None of the values below was calculated or measured; each is a machine-learned estimate of what the named method would yield. Some random noise has been added.

For reference, the surrogate HSE06 pairing energy (isolated neutral defects minus neutral pair, positive if bound) for the 1NN complex of substitutional Fe on the Ti site with Hf at a site normally held by Ti in TiO2 (P42/mnm) is 0.27 eV.
The surrogate r2SCAN number for the interfacial segregation energy (energy at the preferred interface site, taking the semiconductor interior as zero) of Au at an interstitial site at the interface of Si(110) with an overlayer of HfGe (remark: an idealized interface) is about -2.0 eV.
The surrogate r2SCAN+rVV10 data give the relaxed separation work (lower of the values for leaving the impurity on the film or on the substrate) for anti-rutile-type Ti2N(111) covered first with 12.5 Cr atoms per square nanometre and then with Bi(0001) (remark: this method has passed no lab check, and failed one on pairs that react) as 2.2 J/m2.
The surrogate HSE06 functional places the binding energy (neutral pair relative to its separate neutral parts, positive if bound) for the nearest-neighbour pair of one Y atom in place of a host Ga atom and a single Sb atom replacing O in β-Ga2O3 at about -0.7 eV.
Here the binding energy for a complex of Re substituting for Sn and Si occupying one O site at nearest-neighbour separation in rutile SnO2 (remark: all defects neutral) is given by surrogate HSE06 as -0.35 eV.
For reference, the surrogate HSE06 attachment energy (one extra neutral interstitial joining a neutral cluster, positive if bound) for the Hf interstitial bound to a vacant site bordered by four B in substitutional positions in germanium is about 5.3 eV.
The entry for an extra Cu atom between lattice sites as a nearest neighbour of substitutional Ba on the In site in zinc-blende InP records the surrogate HSE06 neutral-pair binding energy (positive when the pair is more stable than its separate neutral parts) as about 1.7 eV.
Surrogate r2SCAN | Au(001) in contact with Ta2B(101) (CuAl2 structure) across an interface containing Al at 1/4 monolayer coverage (remark: not checked against measurements) | relaxed adhesion energy (work per area to split the interface, minimized over which surface keeps the impurity) | 2.9 J/m2
In this work, the pairing energy (isolated neutral defects minus neutral pair, positive if bound) for a defect pair in polar orthorhombic HfO2 with H at a site normally held by O next to an interstitial Li atom at the surrogate HSE06 level is 2.7 eV.
Property: work of separation (relaxed, with the impurity staying on whichever surface gives the lower energy); system: TiAl(101) on Al-ended 211 MAX-type Ti2AlN(0001) with 3/4 ML of N between them (remark: this method has passed no lab check, and failed one on pairs that react); surrogate r2SCAN+rVV10 value: 2.0 J/m².
Modelling the Pd(001)/ZrO2(110) (polar orthorhombic hafnia structure) junction incorporating 4.5 atoms/nm² of C (remark: this method failed a lab check: a work of adhesion's change between two substrates) with surrogate r2SCAN+rVV10, one finds that the relaxed work of separation is 1.50 J/m2.
